{"compound": "cubic copper(I) iodide (110) on top of rhombohedral germanium telluride (112̄0), coincidence cell 2", "method": "ML-r2SCAN+rVV10 with HSE06 band edges", "barrier height for holes going from CuI to GeTe [eV]": -0.46}
{"compound": "cubic cadmium selenide (110) on top of monoclinic bismuth scandate (010)", "method": "ML-r2SCAN+rVV10 with HSE06 band edges", "barrier height for holes going from CdSe to BiScO₃ [eV]": 1.24}
{"compound": "cubic cesium hydride (100) on top of orthorhombic rhodium(III) sulfide (100)", "method": "ML-r2SCAN+rVV10 with HSE06 band edges", "barrier height for holes going from CsH to Rh₂S₃ [eV]": -0.23}
{"compound": "cubic bismuth orthosilicate (110) on top of cubic beryllium selenide (110), coincidence cell 2", "method": "ML-r2SCAN+rVV10 with HSE06 band edges", "barrier height for holes going from Bi₄Si₃O₁₂ to BeSe [eV]": -1.85}